Estimates, from a fitted model

# ML-estimated fundamental band gap [eV]; ML-estimated thermal conductivity [W/(m K)]; ML-estimated incompressibility [GPa]
Ta2PtO6, 2.47 7.1 240
C5H6O5S0.1N1.9 (P-1), 3.28 2.6 13
Cd₀.₄Hg₀.₆S, 1.52 1.3 54
PbBi0.22Sb1.78Te4, 0.23 0.9 39
Li₂SrGe₀.₇Si₀.₃S₄, 3.76 1.9 45
Sn₀.₈₁Si₁.₁₉O₄, 5.18 11 100
MnTeO₃, 3.51 1.7 58
Ba₂Ag₂HfSe₅, 1.48 0.50 48